Estimates, from a fitted model

Columns: ML-estimated elastic modulus [GPa]; ML-estimated Debye temperature θ_D [K]; ML-estimated heat of formation [eV per atom]; ML-estimated bulk modulus [GPa]; ML-estimated thermal conductivity [W/mK]
Er0.6136Sc0.0534Yb0.667Lu0.667Si2O7: 193, 483, -3.54, 155, 4.2
Ta0.52Fe0.48: 260, 344, -0.14, 244, 11
La2SBr6: 32.4, 164, -1.95, 28.5, 0.9
Mn2.4748Li0.2152Fe0.62Ge: 158, 397, -0.18, 102, 4.7
ScP2: 163, 522, -1.05, 97, 11
CuSi4Mo (Cmmm): 269, 630, -0.25, 171, 21
Zr(TeO4)2: 200, 489, -1.79, 128, 5.6
Hf0.1Ti0.9: 120, 342, -0.04, 103, 16